At the ML-DFT (r2SCAN) level, BeGa4P4S(11-20) surface (R3m) shows a VBM depth below vacuum of 5.63 eV.

According to ML-DFT (r2SCAN), the (011) surface of Sr5Sb2O2 (Ima2) has a VBM depth below vacuum of 3.05 eV.

At the ML-r²SCAN+U+rVV10 level, a (11-20) slab of iron bismuth oxide (FeBiO3) (R-3c) shows a VBM depth below vacuum of 5.92 eV.

According to ML-r²SCAN+U, the (40-41) surface of Cs36Sr9Ca3Se8N24 (R-3) has a VBM depth below vacuum of 1.88 eV.